Estimated by a model fitted to DFT

Calculations on Fddd RuAl2(001) on R-3m KHoS2(10-14) with surrogate r2SCAN+rVV10 yield an ideal work of separation of 1.1 J/m2.
With surrogate r2SCAN+rVV10, we obtain for the TiSi (210)/NdBO3 (101) interface (remark: this method failed a lab check: work of separation) an ideal work of separation of 1.1 J/m2.
Calculations on the Cu2WS4 (001)/CuAlTe2 (001) interface with surrogate r2SCAN+rVV10 yield an ideal work of separation of 0.2 J/m2.
Calculations on the As2S3 (010)/ilmenite-type CaSnO3 (10-14) interface with surrogate r2SCAN+rVV10 yield an ideal work of separation of 0.5 J/m2.
With surrogate r2SCAN+rVV10, we obtain for the MnAs (10-10)/SrTiO3 (100) interface (remark: this method failed a lab check: work of separation) an ideal work of separation of 0.7 J/m2.
Calculations on the AuZn (100)/Sr4P2O (101) interface with surrogate r2SCAN+rVV10 (remark: this method failed a lab check: work of separation) yield an ideal work of separation of 1.6 J/m2.
With surrogate r2SCAN+rVV10, we obtain for C2/m Nb6C5(110) on P6/mmm YSi2(11-20) an ideal work of separation of 2.4 J/m2.
Calculations on the NbGa3 (001)/triclinic HfZrO4 (001) [baddeleyite (001)] interface with surrogate r2SCAN+rVV10 (remark: this method failed a lab check: work of separation) yield an ideal work of separation of 1.9 J/m2.
With surrogate r2SCAN+rVV10, we obtain for the NbAs (001)/WSi2 (001) interface an ideal work of separation of 4.5 J/m2.
Calculations on Fm-3m CaTe(100) on Pm-3m Ca3BiN(100) with surrogate r2SCAN+rVV10 yield an ideal work of separation of 0.7 J/m2.
Calculations on the Ir3Si (101)/HfMo2 (111) interface with surrogate r2SCAN+rVV10 yield an ideal work of separation of 6.4 J/m2.
With surrogate r2SCAN+rVV10, we obtain for the WN (0001)/NbAs (001) interface an ideal work of separation of 5.5 J/m2.
Calculations on the Sn (100)/AuSn4 (001) interface with surrogate r2SCAN+rVV10 yield an ideal work of separation of 1 J/m2.
With surrogate r2SCAN+rVV10, we obtain for the tetragonal MoO2 (100)/Ba3P2O8 (0001) interface (remark: this method failed a lab check: work of separation) an ideal work of separation of 0.5 J/m2.
With surrogate r2SCAN+rVV10, we obtain for the AlTi4N3 (0001)/Zr2Ni (110) interface an ideal work of separation of 3.9 J/m2.
With surrogate r2SCAN+rVV10, we obtain for P6222 NbGe2(10-10) on P42/mnm SnO2(110) (remark: this method failed a lab check: work of separation) an ideal work of separation of 2 J/m2.
With surrogate r2SCAN+rVV10, we obtain for the Ti3AlN (110)/PdGe (111) interface an ideal work of separation of 4.1 J/m2.
Calculations on the B13C2 (01-12)/NiAs (10-11) interface with surrogate r2SCAN+rVV10 yield an ideal work of separation of 2.9 J/m2.
Calculations on the BaI2 (100)/Mg3P2O8 (011) interface with surrogate r2SCAN+rVV10 yield an ideal work of separation of 0.6 J/m2.
Calculations on P42/mnm MoO2(001) on Fm-3m Co2MnGe(111) with surrogate r2SCAN+rVV10 yield an ideal work of separation of 2.6 J/m2.
Calculations on the Co2FeAl (111)/Ni3Sn4 (100) interface with surrogate r2SCAN+rVV10 yield an ideal work of separation of 3.6 J/m2.
With surrogate r2SCAN+rVV10, we obtain for the InTe (111)/SrTl (111) interface an ideal work of separation of 1.3 J/m2.
Calculations on P63/mmc PtSn(10-10) on C2/m Ni3Sn4(20-1) with surrogate r2SCAN+rVV10 yield an ideal work of separation of 1.7 J/m2.
With surrogate r2SCAN+rVV10, we obtain for the Pt2Si (100)/Ta2AlC (0001) interface an ideal work of separation of 4.6 J/m2.